# Approximate values from a learned model for materials that may not exist

compound; space group; method; formation energy per atom [eV per atom]
RuHgTlCl6; C2, #5; ML-r²SCAN+rVV10; -0.87